Learned estimates of DFT results for real and hypothetical materials

crystal  theory  remark  CBO (SrSnO$_{3}$ − NaSbO$_{3}$) [eV]
interface of NaSbO$_{3}$ with SrSnO$_{3}$, strained to LaScO$_{3}$ (001)  an ML model of a dielectric-dependent hybrid with spin–orbit coupling  this method failed a lab check  1.5